{"formula": "cubic Pt₇La₄P₆", "sg": "Im3̄m, No. 229", "xc": "ML-r²SCAN", "plasma frequency [eV]": 2.60}
{"formula": "Ba3SnI2", "sg": "Immm", "xc": "ML-r²SCAN+rVV10", "plasma frequency [eV]": 0.64}
{"formula": "Hf2CGa", "sg": "P63/mmc", "xc": "ML-r²SCAN", "plasma frequency [eV]": 4.33}
{"formula": "monoclinic PtNbHfC", "sg": "P2/m, No. 10", "xc": "ML-r²SCAN", "plasma frequency [eV]": 4.10}